Rough figures, taken from calculations and perturbed at random

monoclinic ZrO2, Ca_Zr-Nb_Zr pair by approximate HSE06 => energy of the -1/-2 transition below the conduction band bottom 0.24 eV